Values estimated by a neural network for possibly hypothetical materials

ML-r2SCAN with HSE06 band edges run on Hf5Ga3/ZnS(001) Schottky junction (remark: this method failed a lab check) finished: Schottky barrier height for electrons = 1.0 eV
ML-r2SCAN+rVV10 with HSE06 band edges run on orthorhombic Ag2GeO3(010)/sillenite Bi12SiO20(110) heterojunction finished: valence-band edge of the film above that of the substrate = 0.5 eV
ML-r2SCAN meta-GGA run on Hf5Nb28Ga6Cu4 [P-6m2] finished: enthalpy of formation = -0.1 eV/atom
ML-r2SCAN meta-GGA run on amorphous B13Co26Zr61 (remark: a learned potential made the glass) finished: formation energy per atom = -0.1 eV/atom
ML-r2SCAN meta-GGA run on IrNiSi [C2/m], (31-1) facet finished: WF = 5.1 eV
ML-r2SCAN meta-GGA run on Ca3Sc6Ni8Ag4Pd12 [P-6] finished: bulk elastic modulus = 118 GPa
ML-r2SCAN+U run on KLiF4 [P21/c] finished: estimated energy band gap = 2.5 eV
ML-r2SCAN+rVV10 run on CuMg14BS16 [I-42m], (001) facet, from the bulk band edges finished: E_vac − E_VBM = 5.8 eV
ML-HSE06 + spin-orbit coupling run on In0.5625Al0.0625Ga0.375As/InGaP (In fraction 0.3125), (001) orientation, at the in-plane lattice constant of AlSb (remark: this method failed a lab check) finished: valence-band edge of the first layer above that of the second layer = 0.1 eV
ML-r2SCAN meta-GGA run on Zr2Si on ZnTe(001) finished: interfacial energy per unit area (γ_int) = 0.4 J/m^2
ML-r2SCAN meta-GGA run on Ta12Ti7S18 [P-4] finished: shear modulus = 82 GPa
ML-r2SCAN meta-GGA run on Gd2Mo3O12 [Pba2], Gd and Mo on each other's sites, charge: 0 finished: energy required to interchange two atoms on nearby lattice sites = 5.4 eV
ML-r2SCAN meta-GGA run on La2CaSi3 [P6/mmm], (10-12) facet finished: surface energy σ = 1.0 J/m^2
ML-RPBE run on SrYCo2PbAu3 [Imm2], (114) facet finished: RPBE-calculated chlorine adsorption energy ΔE_Cl* = -1.9 eV
ML-r2SCAN+rVV10 run on amorphous Cu62Si38 (2.895 g/cm3) (remark: a learned potential made the glass) finished: formation energy per atom = 0.2 eV/atom
ML-r2SCAN meta-GGA run on NbN on InAlP2(001) finished: interfacial energy per unit area (γ_int) = 0.3 J/m^2
ML-r2SCAN with hybrid band edges run on amorphous Si0.8Ta0.2S1.8N0.2/4H-SiC gate stack (remark: a learned potential made the glass; this method failed a lab check) finished: conduction-band edge of the insulator above that of the semiconductor = 1.2 eV
ML-r2SCAN with HSE06 band edges run on Ni2P/diamond(001) Schottky junction (remark: this method failed a lab check) finished: Schottky barrier height for electrons = 4.6 eV
ML-r2SCAN+rVV10 with HSE06 band edges run on marcasite-type CuSe2(010)/orthorhombic Ag2SeO4(011) Schottky contact, lattice match 2 (remark: this method failed a lab check) finished: Schottky barrier height for electrons = 1.0 eV
ML-HSE06 hybrid DFT run on La(OH)3 [P63/m] finished: estimated energy band gap = 5.4 eV
ML-r2SCAN meta-GGA run on Mg3ZnCo10Pd10 [I4/mmm], (103) facet finished: WF = 4.3 eV
ML-HSE06 hybrid DFT run on Ag4MnSe4 [C2/m] finished: estimated energy band gap = 0.0 eV
ML-r2SCAN+U and HSE06 run on Pb4MoO6 [C2] finished: static k value = 23
ML-r2SCAN meta-GGA run on Hf14VFeO32 [Cmmm] finished: static k value = 33